## BaSr₂(PO₄)₂ (#166)
ML-r²SCAN results
elastic tensor component C33: 175 GPa

## intermetallic La₂AlZn₄Ag₃ (#115)
ML-r²SCAN results
elastic tensor component C33: 95 GPa

## yttrium indium tin selenide Y₃InSn₃Se₈ (#12)
ML-r²SCAN+rVV10 results
elastic tensor component C33: 71 GPa

## intermetallic Na₆CdSn₂ (#12)
ML-r²SCAN results
elastic tensor component C33: 36 GPa

## Ag₂SnTe₂O (#36)
ML-r²SCAN+rVV10 results
elastic tensor component C33: 66 GPa

## intermetallic BaAg₆Pd₄ (#174)
ML-r²SCAN results
elastic tensor component C33: 152 GPa

## niobium cobalt phosphide Nb₅Co₄P₄ (#87)
ML-r²SCAN results
elastic tensor component C33: 383 GPa

## Nd3Dy3Mn9GeO24 (Pmm2)
ML-r²SCAN results
elastic tensor component C33: 265 GPa

## intermetallic Fe₅In₆ (#71)
ML-r²SCAN results
elastic tensor component C33: 154 GPa

## intermetallic Pd₃Cu (#139)
ML-r²SCAN results
elastic tensor component C33: 216 GPa

## calcium yttrium silver selenide CaYAgSe₃ (#63)
ML-r²SCAN+rVV10 results
elastic tensor component C33: 96 GPa

## intermetallic ScMn₂Al₅ (#139)
ML-r²SCAN results
elastic tensor component C33: 179 GPa

## praseodymium copper boride PrCu₄B₄ (#137)
ML-r²SCAN results
elastic tensor component C33: 310 GPa

## NiRhPt4 (C2/m)
ML-r²SCAN results
elastic tensor component C33: 380 GPa

## Sr5Ti4Sn5Pt6 (R-3m)
ML-r²SCAN results
elastic tensor component C33: 113 GPa

## intermetallic CuRhIrGa₂ (#129)
ML-r²SCAN results
elastic tensor component C33: 255 GPa

## cobalt aluminum boride Co₂AlB₂ (#127)
ML-r²SCAN results
elastic tensor component C33: 431 GPa

## Li₈Mg₆Al₂Cu₄Ag₃ (#6)
ML-r²SCAN results
elastic tensor component C33: 88 GPa

## intermetallic Ir₄MnZn₃ (#123)
ML-r²SCAN results
elastic tensor component C33: 304 GPa

## nickel gallium antimonide NiGa₂Sb₃ (#160)
ML-r²SCAN results
elastic tensor component C33: 119 GPa

## Lu₃TiAs₂P₂ (#60)
ML-r²SCAN results
elastic tensor component C33: 177 GPa

## potassium manganese zirconium fluoride KMnZrF₇ (#63)
ML-r²SCAN+U results
elastic tensor component C33: 119 GPa

## intermetallic ZrAuIn (#189)
ML-r²SCAN results
elastic tensor component C33: 162 GPa

## lithium palladium hydride Li₂PdH₂ (#71)
ML-r²SCAN results
elastic tensor component C33: 96 GPa

## Sc5TaHRhS6 (Immm)
ML-r²SCAN results
elastic tensor component C33: 193 GPa

## holmium beryllium sulfide Ho₆BeS₅ (#12)
ML-r²SCAN results
elastic tensor component C33: 153 GPa

## C₁₆H₁₂Br₂O₄SnS (#2)
ML-r²SCAN+rVV10 results
elastic tensor component C33: 21 GPa

## Nb₃Si₃W₁₄ (#97)
ML-r²SCAN results
elastic tensor component C33: 496 GPa

## Ca₂NPt₄Ga₃ (#115)
ML-r²SCAN results
elastic tensor component C33: 193 GPa

## intermetallic NbTi₅Cu₂ (#139)
ML-r²SCAN results
elastic tensor component C33: 166 GPa

## In₃Po₁₀As₂Ir₁₅ (#139)
ML-r²SCAN results
elastic tensor component C33: 149 GPa